Estimates, from a fitted model

"Cu3Sb0.54Sn0.46S4","ML-estimated bandgap","0.49 electron-volts"